{"compound": "K₃GaO₃", "space_group": "C2/m", "method": "ML-r²SCAN", "hole mass [m_e]": 14.9}
{"compound": "Al₃BO₆(100) surface", "space_group": "P2₁/c", "method": "ML-r2SCAN+rVV10", "surface energy [J/m2]": 1.33}
{"compound": "R-3m KLaO2(0001) on Fd-3m Si(100), fit 2", "method": "ML-r2SCAN+rVV10 with HSE06 band edges", "valence offset (film less substrate) [eV]": -0.40}
{"compound": "melt-quenched amorphous 76SiO₂·11.7La₂O₃·12.3MgO", "method": "ML-r2SCAN+rVV10", "remark": "a learned potential made the glass", "formation energy [eV/atom]": -3.16}